Surrogate-model predictions

Task: estimate the ML-predicted r2SCAN+rVV10 result for C2/c Ta6S(001) on Fm-3m TiN(100).
Answer: work of separation W_sep 2.37 J/m²

Task: estimate the ML-predicted r2SCAN+rVV10 result for Ir(100) on a Nb2Se(001) substrate.
Answer: work of separation W_sep 2.96 J/m²

Task: estimate the ML-predicted r2SCAN+rVV10 result for Cd(0001)/B-ended MoB2(0001) (rhombohedral MoB2 type) (remark: this method has passed no lab check, and failed one on pairs that react).
Answer: work of separation W_sep 1.44 J/m²

Task: estimate the ML-predicted r2SCAN+rVV10 result for P4/nmm TaMoN(001) on Fm-3m ThP(100).
Answer: work of separation W_sep 1.34 J/m²

Q: What does ML-predicted r2SCAN+rVV10 give for BaI2(100) on a cubic ZnS(100) substrate?
A: The work of separation W_sep is 0.91 J/m².

Task: estimate the ML-predicted r2SCAN+rVV10 result for GeF2(101) on a hexagonal BN(0001) substrate.
Answer: work of separation W_sep 0.23 J/m²

Task: estimate the ML-predicted r2SCAN+rVV10 result for Ti(0001)/CaTiO3(100) (orthorhombic perovskite type) (remark: this method failed a lab check: a work of adhesion's change between two substrates).
Answer: work of separation W_sep 2.78 J/m²

Q: What does ML-predicted r2SCAN+rVV10 give for P63/m Nb3Te4(10-10) on P63/mmc Ti3AlC2(0001)?
A: The work of separation W_sep is 2.43 J/m².